In₄Pt₂Ac (space group Pnma) by ML-HSE06 hybrid DFT → predicted electronic band gap 0.00 eV
LuGdMgSnO6 (space group R3) by an ML model of an optimally tuned hybrid with spin-orbit coupling → predicted electronic band gap 6.36 eV
CdCr₃Ti₁₀N₁₂ (space group C2/m) by ML-HSE06 hybrid DFT → predicted electronic band gap 0.00 eV
RbSrRu2O8 (space group C2/m) by ML-HSE06 hybrid DFT → predicted electronic band gap 0.29 eV